Machine-learning estimates, not calculations

At the ML-r2SCAN+rVV10 level, P63/mcm Zr5Ge3(0001) on P-3m1 BaMg2As2(0001) (remark: this method failed a lab check: work of separation) shows a W_sep of 2.28 J/m^2.
At the ML-r2SCAN+rVV10 level, Pm-3m LuMg(100) on Pm-3m Ni3Si(110) shows a W_sep of 4.33 J/m^2.
According to ML-r2SCAN+rVV10, P4/nmm ZrS(001) on Pm-3m ScF3(100) (remark: this method failed a lab check: work of separation) has a W_sep of 0.64 J/m^2.
According to ML-r2SCAN+rVV10, CaPtO3(110) (Cmcm)/NaBr(110) (Fm-3m) has a W_sep of 0.84 J/m^2.